Values estimated by a neural network (not first-principles results)

Cd0.375Zn0.625S/Ga0.875Al0.125As heterojunction grown on Ge(110) by ML-HSE06 with spin–orbit coupling (remark: this method failed a lab check) -> Ec(Al0.125Ga0.875As) - Ec(Zn0.625Cd0.375S) 0.33 eV
Si0.4375Ge0.4375Sn0.125/AlP heterojunction grown on GaAs(110) by ML-HSE06 with spin–orbit coupling (remark: this method failed a lab check) -> Ec(AlP) - Ec(Si0.4375Ge0.4375Sn0.125) -0.10 eV
GaAs/GaP0.3125As0.6875 heterojunction grown on InP(110) by ML-HSE06 with spin–orbit coupling (remark: this method failed a lab check) -> Ec(GaAs0.6875P0.3125) - Ec(GaAs) 0.10 eV
In0.8125Al0.125Ga0.0625As/In0.5Al0.5As0.75Sb0.25 heterojunction grown on In0.625Al0.375As(001) by ML-HSE06 with spin–orbit coupling (remark: this method failed a lab check) -> Ec(In0.5Al0.5As0.75Sb0.25) - Ec(In0.8125Al0.125Ga0.0625As) 0.57 eV
Mg0.3125Zn0.6875O/GaN on GaN(0001) by ML-HSE06 with spin–orbit coupling (remark: this method failed a lab check) -> Ec(GaN) - Ec(Mg0.3125Zn0.6875O) -0.08 eV
Cd0.4375Zn0.5625Se/In0.3125Ga0.6875As0.8125P0.1875 heterojunction grown on GaAs(001) by ML-HSE06 with spin–orbit coupling (remark: this method failed a lab check) -> Ec(In0.3125Ga0.6875As0.8125P0.1875) - Ec(Zn0.5625Cd0.4375Se) 0.07 eV
GaSb0.4375As0.5625/Ga0.875In0.125As heterojunction grown on InP(110) by ML-HSE06 with spin–orbit coupling (remark: this method failed a lab check) -> Ec(In0.125Ga0.875As) - Ec(GaAs0.5625Sb0.4375) -0.41 eV
Hg0.3125Zn0.6875Se/InAs0.6875P0.3125 on InP(001) by ML-HSE06 with spin–orbit coupling (remark: this method failed a lab check) -> Ec(InAs0.6875P0.3125) - Ec(Hg0.3125Zn0.6875Se) -0.06 eV
Al0.875Ga0.125As0.875Sb0.125/In0.1875Al0.8125As0.5625P0.4375 heterojunction grown on In0.0625Al0.9375P(001) by ML-HSE06 with spin–orbit coupling (remark: this method failed a lab check) -> Ec(In0.1875Al0.8125As0.5625P0.4375) - Ec(Al0.875Ga0.125As0.875Sb0.125) 0.00 eV
InAs/In0.625Ga0.375As0.25P0.75 heterojunction grown on GaSb(110) by ML-HSE06 with spin–orbit coupling (remark: this method failed a lab check) -> Ec(In0.625Ga0.375As0.25P0.75) - Ec(InAs) 0.13 eV
Si0.15625Ge0.71875Sn0.125/Hg0.4375Zn0.4375Cd0.125S heterojunction grown on Si0.25Ge0.75(001) by ML-HSE06 with spin–orbit coupling (remark: this method failed a lab check) -> Ec(Hg0.4375Zn0.4375Cd0.125S) - Ec(Si0.15625Ge0.71875Sn0.125) -0.65 eV
Cd0.9375Zn0.0625Te/Cd0.5625Hg0.4375Te heterojunction grown on In0.125Al0.875Sb(001) by ML-HSE06 with spin–orbit coupling (remark: this method failed a lab check) -> Ec(Hg0.4375Cd0.5625Te) - Ec(Zn0.0625Cd0.9375Te) -0.56 eV